Approximate values from a learned model for real and hypothetical materials

formula, space group, functional, estimated optical absorption onset relative to E_g [eV]
triclinic CaZr4O9, P1, ML-r2SCAN+U shifted to the HSE06 gap, 0.207
tetragonal AuPF6, P-42_1m, ML-r2SCAN shifted to the HSE06 gap, 0.754
monoclinic SrGa2As2, P2/m, ML-r2SCAN shifted to the HSE06 gap, 0.309
AgGaGeS4, I-4, ML-r2SCAN shifted to the HSE06 gap, 0.146